Surrogate-model predictions

1. P-3m1 TiTe2(0001) on C2/c PrNbO4(22-1): ML-predicted r²SCAN+rVV10 (remark: this method failed a lab check: work of separation) W_sep 0.44 J/m²
2. BaWO4 (001) (I4_1/a)/MgAl2Se4 (0001) (R-3m): ML-predicted r²SCAN+rVV10 W_sep 0.25 J/m²
3. Immm Nb3B4(001) on P4/mbm YB4(001): ML-predicted r²SCAN+rVV10 W_sep 4.98 J/m²
4. R-3m YOF(01-12) on Fm-3m Xe(111): ML-predicted r²SCAN+rVV10 W_sep 0.19 J/m²
5. ErNiSb (110) (F-43m)/CaBr2 (110) (Pnnm): ML-predicted r²SCAN+rVV10 W_sep 0.65 J/m²
6. LaCu2 (0001) (P6/mmm)/Nb5Te4 (100) (I4/m): ML-predicted r²SCAN+rVV10 W_sep 1.12 J/m²
7. RuO2 (100) (P4_2/mnm)/InGaSb2 (100) (P-4m2) [zincblende (110)]: ML-predicted r²SCAN+rVV10 (remark: this method failed a lab check: work of separation) W_sep 1.31 J/m²
8. BaAg5 (10-10) (P6/mmm)/Nb3Sn (110) (Pm-3n): ML-predicted r²SCAN+rVV10 W_sep 2.95 J/m²